Calculated results with some random noise added

At the approximate HSE06 level, a V_N vacancy in β-Si3N4 shows a depth of the +1/0 level below the CBM of 2.69 eV.